Machine-learning estimates

| crystal | functional | remark | electron barrier [eV] |
|---|---|---|---|
| FeCo2Si on a ZnO(10-10) substrate | ML-r2SCAN with HSE06 band edges | this method failed a lab check | 0.02 |
| TaB2 on a diamond(100) substrate | ML-r2SCAN with HSE06 band edges | this method failed a lab check | 4.32 |
| YNi3 on a ZnO(0001) substrate | ML-r2SCAN with HSE06 band edges | this method failed a lab check | -0.56 |
| Sr5Si3 on an AlN(000-1) substrate | ML-r2SCAN with HSE06 band edges | this method failed a lab check | 3.19 |
| NbIr3 on a ZnSe(110) substrate | ML-r2SCAN with HSE06 band edges | this method failed a lab check | 0.87 |
| YB2 on a Si(111) substrate | ML-r2SCAN with HSE06 band edges | this method failed a lab check | 0.40 |
| HfSi on a ZnO(10-10) substrate | ML-r2SCAN with HSE06 band edges | this method failed a lab check | -0.25 |
| HfC on a Si(111) substrate, with interfacial Sn | ML-r2SCAN with HSE06 band edges | this method failed a lab check | 0.36 |
| TiAl3 on an InGaAs2(001) substrate | ML-r2SCAN with HSE06 band edges | this method failed a lab check | -0.19 |
| ErSb on a β-Ga2O3(100) substrate | ML-r2SCAN with HSE06 band edges | this method failed a lab check; 4f levels left out | 0.20 |
| Pd2Si on an AlGaN2(0001) substrate | ML-r2SCAN with HSE06 band edges | this method failed a lab check | 1.95 |
| LaS on 3C-SiC(001) | ML-r2SCAN with HSE06 band edges | this method failed a lab check | 0.67 |
| ZrN on CdSe(000-1) | ML-r2SCAN with HSE06 band edges | this method failed a lab check | 0.07 |
| LaRu2 on an InAlAs2(001) substrate | ML-r2SCAN with HSE06 band edges | this method failed a lab check | 0.17 |
| YGa2 on an AlGaSb2(001) substrate | ML-r2SCAN with HSE06 band edges | this method failed a lab check | 0.33 |
| Hf2Cu on an O-terminated diamond(110) substrate | ML-r2SCAN with HSE06 band edges | this method failed a lab check | 3.09 |
| Hf3Ge2 on a SiGe(100) substrate | ML-r2SCAN with HSE06 band edges | this method failed a lab check | 0.53 |
| CuZn on a CdSe(000-1) substrate | ML-r2SCAN with HSE06 band edges | this method failed a lab check | 0.05 |
| RhAs on a BP(001) substrate | ML-r2SCAN with HSE06 band edges | this method failed a lab check | 1.27 |
| Nb3Sn on GaN(000-1) | ML-r2SCAN with HSE06 band edges | this method failed a lab check | 0.79 |
| YPt3 on AlP(001) | ML-r2SCAN with HSE06 band edges | this method failed a lab check | 0.67 |
| Hf2Cu on a Si(111) substrate, with interfacial Er | ML-r2SCAN with HSE06 band edges | this method failed a lab check; 4f levels left out | 0.26 |
| Sc5Pb3 on a Ge(110) substrate | ML-r2SCAN with HSE06 band edges | this method failed a lab check | 0.48 |
| Sc5Si3 on an O-terminated diamond(111) substrate | ML-r2SCAN with HSE06 band edges | this method failed a lab check | 3.57 |